| Crystal | Symmetry | Theory | Plasma energy [eV] |
|---|---|---|---|
| AuPdAg5La2 | Ibca, No. 73 | ML-DFT (r2SCAN) | 3.44 |
| Al2La12GeSb3N3 | R3m, No. 160 | ML-r²SCAN+rVV10 | 1.63 |
| CoIrSbO6 | P-31c | ML-r²SCAN+U | 1.11 |
| NiCrAs2 | Pmn2_1, No. 31 | ML-DFT (r2SCAN) | 3.01 |
| TiMg8Zn2 | C2/m | ML-DFT (r2SCAN) | 3.43 |
| Sm2Co15Ga2 | R3m | ML-DFT (r2SCAN) | 2.96 |
| Cu2ZrLi | Fm-3m, No. 225 | ML-DFT (r2SCAN) | 4.90 |
| PdRuY2C | P4/mmm, No. 123 | ML-DFT (r2SCAN) | 4.81 |
| In3PdMg6 | P4/mmm, No. 123 | ML-DFT (r2SCAN) | 6.54 |
| ZnAg5Mg2 | Pbam, No. 55 | ML-DFT (r2SCAN) | 7.78 |
| W2TaFeS10 | R3m, No. 160 | ML-r²SCAN+rVV10 | 0.91 |
| Ti8Hf3O3N | R-3m | ML-DFT (r2SCAN) | 2.52 |